Approximate values from a learned model for materials that may not exist (not first-principles results)

ML-r²SCAN gives HfAs2O7 (Pa-3, #205) (absolute temperature 300 K) a lattice thermal conductivity without isotope scattering of 2.00 W m-1 K-1.

ML-r²SCAN gives Cs6MoIr3O12 (Pnma, #62) an isotopically pure average lattice thermal conductivity at room temperature (r2SCAN, BTE) of 0.63 W m-1 K-1.

ML-r2SCAN+rVV10 gives Cs2Mg9Se3S8 (Cm) (at 300 K) a lattice thermal conductivity without isotope scattering of 2.17 W m-1 K-1.

ML-r²SCAN predicts that Pb2CdUO8 (Cmmm) (temperature: 300) has an isotopically pure average lattice thermal conductivity at room temperature (r2SCAN, BTE) of 8.0 W m-1 K-1.

ML-r2SCAN+rVV10 predicts that NaAlP (C2/m, #12) (temperature: 300) has an isotopically pure average lattice thermal conductivity at room temperature (r2SCAN, BTE) of 5.9 W m-1 K-1.

ML-r2SCAN+U gives K3MgV2F9 (P-1) (at 300 K) a lattice thermal conductivity without isotope scattering of 1.95 W m-1 K-1.

ML-r²SCAN gives Cd3SeS2 (Imm2, #44) an isotopically pure average lattice thermal conductivity at room temperature (r2SCAN, BTE) of 7.9 W m-1 K-1.

ML-r2SCAN+rVV10 gives ordered GeTe0.5Se0.5 (Pmc21, #26) an isotopically pure average lattice thermal conductivity at room temperature (r2SCAN, BTE) of 1.95 W m-1 K-1.

ML-r2SCAN+rVV10 gives Li3VSe2S2 (Cmm2, #35) (absolute temperature 300 K) a lattice thermal conductivity without isotope scattering of 2.49 W m-1 K-1.

ML-r²SCAN gives C14H12CoN2O10 (P-1) (at 300 K) a lattice thermal conductivity without isotope scattering of 2.24 W m-1 K-1.

ML-r2SCAN+rVV10 gives Y3Cd3SbS9 (P-1, #2) an isotopically pure average lattice thermal conductivity at room temperature (r2SCAN, BTE) of 1.15 W m-1 K-1.

ML-r²SCAN gives CuBe2AlS4 (I-42m, #121) (absolute temperature 300 K) a lattice thermal conductivity without isotope scattering of 18.9 W m-1 K-1.

ML-r²SCAN gives TiSi2S6 (C2/c, #15) (absolute temperature 300 K) a lattice thermal conductivity without isotope scattering of 3.8 W m-1 K-1.

ML-r²SCAN predicts that NdPO4 (P21/c) (temperature: 300) has an isotopically pure average lattice thermal conductivity at room temperature (r2SCAN, BTE) of 3.7 W m-1 K-1.

ML-r²SCAN predicts that HfBe2Zn3GeO8 (P21, #4) (absolute temperature 300 K) has a lattice thermal conductivity without isotope scattering of 4.4 W m-1 K-1.

ML-r2SCAN+U predicts that TeMoO5 (Pcca) (at 300 K) has a lattice thermal conductivity without isotope scattering of 2.18 W m-1 K-1.

ML-r²SCAN gives H2Si2O5 (Pbcn, #60) (absolute temperature 300 K) a lattice thermal conductivity without isotope scattering of 5.5 W m-1 K-1.

ML-r²SCAN predicts that CaLiAs (P63/mmc, #194) (absolute temperature 300 K) has a lattice thermal conductivity without isotope scattering of 4.5 W m-1 K-1.

ML-r²SCAN predicts that C12H12N2O4 (Cc, #9) (absolute temperature 300 K) has a lattice thermal conductivity without isotope scattering of 1.55 W m-1 K-1.

ML-r²SCAN predicts that KAl3Ge2O9 (P63/mmc) (at 300 K) has a lattice thermal conductivity without isotope scattering of 7.5 W m-1 K-1.

ML-r²SCAN predicts that La2WO6 (C2/c) has an isotopically pure average lattice thermal conductivity at room temperature (r2SCAN, BTE) of 2.75 W m-1 K-1.

ML-r²SCAN predicts that Na3PaS4 (P2/c, #13) (temperature: 300) has an isotopically pure average lattice thermal conductivity at room temperature (r2SCAN, BTE) of 1.70 W m-1 K-1.

ML-r²SCAN predicts that RuO(SO4) (C2/c, #15) has an isotopically pure average lattice thermal conductivity at room temperature (r2SCAN, BTE) of 8.9 W m-1 K-1.

ML-r2SCAN+rVV10 predicts that Mg3CaSe4 (P-43m, #215) has an isotopically pure average lattice thermal conductivity at room temperature (r2SCAN, BTE) of 8.3 W m-1 K-1.

ML-r²SCAN gives TbSi6GeN5 (Fm-3m, #225) (absolute temperature 300 K) a lattice thermal conductivity without isotope scattering of 8.2 W m-1 K-1.

ML-r2SCAN+rVV10 predicts that In3SCl7 (P3m1, #156) (absolute temperature 300 K) has a lattice thermal conductivity without isotope scattering of 1.96 W m-1 K-1.

ML-r²SCAN predicts that ordered Ga0.2In0.8P (P3m1, #156) (temperature: 300) has an isotopically pure average lattice thermal conductivity at room temperature (r2SCAN, BTE) of 37 W m-1 K-1.

ML-r²SCAN predicts that TiMnRhSi (F-43m, #216) (absolute temperature 300 K) has a lattice thermal conductivity without isotope scattering of 27.8 W m-1 K-1.

ML-r²SCAN predicts that ordered Cs1.5Rb0.5NaAs (P3m1, #156) (absolute temperature 300 K) has a lattice thermal conductivity without isotope scattering of 0.50 W m-1 K-1.

ML-r²SCAN gives ordered CaHf0.5Ti0.5N2 (P2/m, #10) (absolute temperature 300 K) a lattice thermal conductivity without isotope scattering of 5.6 W m-1 K-1.

ML-r2SCAN+U gives Rb2LiCrGaAs3O10 (I-42m, #121) (absolute temperature 300 K) a lattice thermal conductivity without isotope scattering of 1.27 W m-1 K-1.

ML-r2SCAN+U gives CoAl(BO3)2 (R-3, #148) (absolute temperature 300 K) a lattice thermal conductivity without isotope scattering of 46 W m-1 K-1.